Surrogate-model predictions (not simulated directly)

When amorphous ZrO₂ with a crystalline IrTc overlayer is calculated with ML-r²SCAN (remark: a learned potential made the glass; this method failed a lab check), the effective work function (EWF) is 4.57 eV.
We ran ML-r²SCAN on amorphous Al₂O₃ with a Re₃Hf overlayer, with 7 O/nm² at the interface (remark: a learned potential made the glass; this method failed a lab check) and found that its effective work function (EWF) is 4.49 eV.